Estimates, from a fitted model

Columns: ML-estimated melting temperature T_m [K]; ML-estimated volume per atom [Å³]
B3Fe7 is 1728 9.48
Co0.2Ir0.8 is 2163 13.61
AsF6SbTe2 is 555 20.4
LaSiP2 is 1673 22.4
ClISn is 536 31.5
MoO (molybdenum monoxide) is 1887 11.21
CoPt2 is 1768 13.87
Ag3Se4Ta is 1063 27.7